Surrogate-model predictions

Q: What does surrogate hybrid DFT (HSE06) give for the N-P pair (N_O–P_Hf) in ferroelectric orthorhombic hafnia?
A: The complex binding energy for EF at the CBM (energy cost of separating the pair) is 0.43 eV.